Crystal  Space group  System  Theory  Remark  Result
V3NAs  Cmcm  neutral N vacancy, N-rich  ML-r2SCAN  -  formation energy E_f 2.6 eV
P63mc InN(11-20) on Pnma MoO3(100)  -  -  ML-r2SCAN+rVV10  this method failed a lab check  ideal work of separation 0.5 J/m^2
Ca2MgO3  P-3m1  iron substituting for magnesium  an ML model of the study of a defect (r2SCAN, against HSE06's band edges)  further charges may be stable  defect formation energy for a midgap Fermi level, minimized over the allowed atomic chemical potentials 0.5 eV
Ta2N(10-10) (P-31m) on a BeO(0001)A (P6_3mc) substrate  -  -  ML-r2SCAN+rVV10 with HSE06 band edges  this method failed a lab check  n-type Schottky barrier 4.7 eV
Sr2Sm2Ge5Pt2S3  I4/mmm  -  ML-r2SCAN  -  bulk modulus 81 GPa
Tl(0001)/PtSe2 monolayer junction  -  -  ML-r2SCAN+rVV10  -  W_ad (unrelaxed) 0.6 J/m^2
Al-ended Ti2AlC(0001)/In(101) interface  -  -  ML-r2SCAN+rVV10  this method failed a lab check  ideal work of separation 1.5 J/m^2
LiScO2  R-3m  -  ML-r2SCAN  -  ε_∞ (r2SCAN) 3.9
TaRh3  Pm-3m  Rh and Ta on each other's sites, charge: 0  ML-r2SCAN  -  defect formation energy E_form of a closely spaced antisite pair 3.2 eV
Cu2H2Te3I2  C2  temperature: 300  ML-r2SCAN+rVV10  -  lattice contribution to the thermal conductivity at room temperature (directional average, single isotope per element, r2SCAN + BTE) 0.8 W m⁻¹ K⁻¹
CaZn3O4  Amm2  -  ML-r2SCAN  -  predicted band gap 1.6 eV
Ba2Zn7F18  P-1  -  ML-r2SCAN  -  hole effective mass 9 m₀